1. NaAl3Cu3SbO9 in C2: ML-r2SCAN meta-GGA ΔHf -2.08 eV atom⁻¹
2. GaPaF3 in P1: ML-r2SCAN meta-GGA predicted electronic band gap 0.00 eV
3. 1L Bi2Te3 contacted by In(101): ML-r2SCAN+rVV10 unrelaxed work of separation W_sep 0.46 J/m^2
4. Zr3Fe2Ni6Ge9 in C2/m: ML-r2SCAN meta-GGA plasma frequency ωp 1.84 eV
5. Ba6PtS5 in C2/m: ML-r2SCAN+rVV10 effective mass of holes 2.32 m_e
6. Hf4CN in Cmmm, neutral nitrogen monovacancy (V_N), N-rich: ML-r2SCAN meta-GGA E_form 4.11 eV
7. KBO2 in R-3c: ML-r2SCAN meta-GGA εs 5.73
8. RbMnSbI6 in P312: ML-HSE06 hybrid DFT predicted electronic band gap 3.19 eV
9. Rb2CeSnSe4 in P2/m: ML-HSE06 hybrid DFT predicted electronic band gap 0.59 eV
10. RuBi7O12 in R-3: ML-r2SCAN meta-GGA high-frequency dielectric constant ε∞ 6.67
11. BeSeO4·4H2O in Cmce: ML-r2SCAN+rVV10 predicted electronic band gap 5.02 eV
12. 1L GaSe contacted by NiAl(110): ML-r2SCAN+rVV10 with HSE06 band edges (remark: this method failed a lab check) electron Schottky barrier 1.03 eV
13. Nb5Pd4As4 in I4/m: ML-r2SCAN meta-GGA plasma frequency ωp 2.41 eV
14. Mg0.77B0.15Si0.08O1.155 glass: ML-r2SCAN+rVV10 (remark: a learned potential made the glass) energy of formation -2.88 eV atom⁻¹
15. C7H11NNiO8 in P-1, (1-10) surface, from the bulk band edges: ML-HSE06 hybrid DFT ionisation energy 6.77 eV
16. Al0.3125Ga0.6875Sb/Zn0.1875Mg0.8125Se on InP(001): ML-HSE06 + SOC (remark: this method failed a lab check) conduction band offset ΔEc (positive if lower in Al0.3125Ga0.6875Sb) -0.16 eV
17. discandium trisulfide in P-31c: ML-r2SCAN+rVV10 effective mass of holes 0.68 m_e
18. HfZr on amorphous HfSiO4 with 4.5 O/nm² between them: ML-r2SCAN meta-GGA (remark: a learned potential made the glass; this method failed a lab check) effective work function 3.92 eV
19. tetragonal MoO2(100) on monoclinic Ta2O5(100): ML-r2SCAN+rVV10 with HSE06 band edges (remark: this method failed a lab check) electron Schottky barrier 1.81 eV
20. Hf0.97Y0.03O1.985 glass: ML-r2SCAN with HSE06's shift (remark: a learned potential made the glass; this method failed a lab check) predicted optical band gap (Tauc) 5.46 eV
21. glassy Fe0.66Zr0.18Si0.16: ML-r2SCAN meta-GGA (remark: a learned potential made the glass) energy of formation -0.12 eV atom⁻¹
22. (1 0 1)-oriented MnAg2Au9 surface in P4/mmm: ML-r2SCAN meta-GGA ΔE_H2O* (r2SCAN) -0.54 eV
23. fcc Cu(111) on tetragonal CuAlS2(101): ML-r2SCAN+rVV10 with HSE06 band edges (remark: this method failed a lab check) electron Schottky barrier 1.72 eV
24. rhombohedral MgAl2Se4(0001) with a tetragonal MgF2(110) overlayer: ML-r2SCAN+rVV10 with HSE06 band edges valence band offset ΔEv (positive if lower in MgAl2Se4) -6.00 eV
25. (11-22)-oriented ZrCo4B surface in P6/mmm: ML-r2SCAN meta-GGA ΔE_H2O* (r2SCAN) -0.97 eV
26. SbNF2 in Cmc21: ML-r2SCAN+rVV10 (remark: without LO-TO splitting) ω_max(Γ) 1372 cm⁻¹
27. Mg2Ti3O8 in P3, neutral O vacancy, O-rich: ML-r2SCAN meta-GGA E_form 5.80 eV
28. YPt5Ge2 in Immm: ML-r2SCAN meta-GGA predicted electronic band gap 0.00 eV
29. Ti2AlSb3 in P-4m2: ML-r2SCAN+rVV10 average linear thermal expansion coefficient at 300 K 10.9 ppm/K
30. TaN on Ge(111): ML-r2SCAN meta-GGA interface energy per unit area -0.21 J/m^2
31. Cr9O10 in P-1: ML-r2SCAN+U+rVV10 predicted electronic band gap 0.91 eV
32. (2 0 -1)-oriented Ca4Al8IrRh3 surface in C2/m: ML-r2SCAN meta-GGA E_vac − EF 3.03 eV